Estimates, from a fitted model

compound | ML-estimated direct gap [electron-volts]
MnSn2N2 1.00
ZrSb6O11 3.78
Ge0.6Sn0.4S 1.45
ZnTl2S4 [P-42m] 1.69